## InN(11-20) with a Ge(100) overlayer
ML-r2SCAN+rVV10 with HSE06 band edges results
valence-band offset (film minus the substrate): 1.4 eV

## CsAlTeP2 (Pnma, no. 62), (001)-oriented surface
ML-r2SCAN+rVV10 results
specific surface energy: 0.3 J/m2

## Co5AlSi2 (Pbam), Si migration by the interstitial mechanism, path: the easiest
ML-r2SCAN on a learned potential's paths results
activation energy for migration: 1.1 eV

## face-centered cubic Pt, Ge in dilute solid solution
ML-r²SCAN results
solution energy relative to the elemental solute: -0.7 eV

## Cr (Im-3m, no. 229), Zn in dilute solid solution
ML-r²SCAN results
solution energy relative to the elemental solute: 0.5 eV

## amorphous Mg0.5As0.23Se0.27
ML-r2SCAN with HSE06's shift results
remark: a learned potential made the glass; this method failed a lab check
predicted Tauc bandgap E_g: 2.2 eV

## InNiS2 (P4/nmm, no. 129), (100)-oriented surface
ML-r²SCAN results
vacuum work function: 5.0 eV

## CaPd5 (P6/mmm, no. 191), (10-12)-oriented surface
ML-r²SCAN results
vacuum work function: 4.4 eV

## Er2O2Se(0001) with a PrNbO4(110) overlayer
ML-r2SCAN+rVV10 with HSE06 band edges results
remark: 4f levels left out
valence-band offset (film minus the substrate): -2.5 eV

## Al(111)/Nb2O5(100) stack
ML-r2SCAN+rVV10 results
remark: this method failed a lab check
work of separation W_sep: 1.2 J/m2

## Nb6BiTe10 (R3m, no. 160)
ML-HSE06 results
predicted band gap: 0.0 eV

## Ta3Be2GaC (F-43m, no. 216), (331)-oriented surface
ML-r²SCAN results
specific surface energy: 2.7 J/m2